Calculated results with some random noise added

We ran approximate HSE06 on a pair made of a La-on-Zr substitution and a F-on-O substitution in m-O₂Zr (remark: the host may rearrange around F_O–La_Zr(+2)) and found that its (+2/+1) thermodynamic transition level below the conduction band edge is 5.31 eV.
When a pair made of the Cu interstitial and a Sn-on-Si substitution in low quartz (O₂Si) is calculated with approximate HSE06, the (+2/+1) thermodynamic transition level below the conduction band edge is 6.33 eV.